According to ML-r²SCAN, CaCd(OH)2I2 (space group P3m1) has a r2SCAN band gap before spin-orbit correction of 2.66 eV.
At the ML-r²SCAN level, (H3O)HSeO4 (space group P21/c) shows a r2SCAN band gap before spin-orbit correction of 4.71 eV.